Estimates for ideal, clean interfaces

1. Gd2BiO2(101) covered by VIr3(100): surrogate r2SCAN+rVV10 work of interfacial separation 2.7 J/m^2
2. P63/mmc Ti2AlC(0001) on Pmn21 Cu2CdGeS4(010): surrogate r2SCAN+rVV10 (remark: this method failed a lab check: work of separation) work of interfacial separation 3.1 J/m^2
3. MoSi2(101) covered by SiTe2(01-11): surrogate r2SCAN+rVV10 work of interfacial separation 1.6 J/m^2
4. P63/mmc Hf(10-10) on Fd-3m YRh2(110): surrogate r2SCAN+rVV10 work of interfacial separation 4.5 J/m^2